Machine-learning estimates, not calculations

Within ML-r2SCAN+rVV10, Pb2ZrTiO6(100) [perovskite (110)] grown on MgAl2O4(110) is found to have a work of separation W_sep of 2.9 J/m². Pa-3 PdAs2(100) on P63/mmc V2AlC(0001) was studied in ML-r2SCAN+rVV10, where its work of separation W_sep equals 3.6 J/m². Within ML-r2SCAN+rVV10, YB12(100) grown on CdP2(100) (remark: this method failed a lab check: work of separation) is found to have a work of separation W_sep of 1.3 J/m². V3B4(110) grown on AlB2-type YSi2(11-20) was studied in ML-r2SCAN+rVV10, where its work of separation W_sep equals 2.5 J/m². P4/nmm HfSiS(001) on P6/mmm YGa2(11-20) was studied in ML-r2SCAN+rVV10, where its work of separation W_sep equals 0.7 J/m². Fm-3m CdF2(111) on I41/amd ZrSiO4(100) was studied in ML-r2SCAN+rVV10, where its work of separation W_sep equals 1.3 J/m². Be(0001) grown on Mg2Ge(111) was studied in ML-r2SCAN+rVV10 (remark: this method failed a lab check: work of separation), where its work of separation W_sep equals 1.1 J/m². Fm-3m Th(100) on Imm2 SrSi6N8(010) was studied in ML-r2SCAN+rVV10 (remark: this method failed a lab check: work of separation), where its work of separation W_sep equals 2.4 J/m².